| Compound | Space group | System | Method | Remark | Result |
|---|---|---|---|---|---|
| amorphous Al2O3 with a crystalline WCa overlayer, interfacial oxygen 4.5 nm⁻² | - | - | ML-r2SCAN | a learned potential made the glass; this method failed a lab check | effective work function 3.16 eV |
| Ba8Ca4Ag7ClO16 | I4/m | temp. 300 K | ML-r2SCAN+rVV10 | - | isotopically pure lattice thermal conductivity 1.50 W/(m K) |
| Cu host with Be solute at T = 700 K | - | - | ML-r2SCAN | - | free energy of segregation to grain boundaries -0.40 eV |
| Cu-N glass (29 at.% N, balance Cu) | - | - | ML-r2SCAN | a learned potential made the glass; the modulus is about 15% above a fully relaxed glass's | Young's modulus 62 GPa |
| amorphous As15Si20S65 | - | - | ML-r2SCAN+D3 | a learned potential made the glass | predicted gap without tail states 2.64 eV |
| Sr10Hf9Ti6O40 | P-42m | O vacancy | ML-r2SCAN with HSE06 band edges | further charges may be stable | transition level above valence band (+1/0) 3.95 eV |
| K2YHf2O2N3 | R-3m | - | ML-r2SCAN | - | predicted band gap 2.33 eV |
| SrHg3Ti4O12(110) surface | C2/m | from the bulk band edges | ML-r2SCAN | - | ionization potential 6.34 eV |